Machine-learning estimates, not calculations

| Compound | Symmetry | System | Theory | Remark | Result |
|---|---|---|---|---|---|
| ZnS | F-43m | migration of interstitial Ga, zinc-blende, charge +1 | ML-estimated r2SCAN | - | migration enthalpy 0.94 eV |
| fluorite CaF2 | - | Br_F substitution next to Sc in place of one Ca atom | ML-predicted HSE06 | shallow levels aren't counted | position of the +2/+1 level above the VBM 1.51 eV |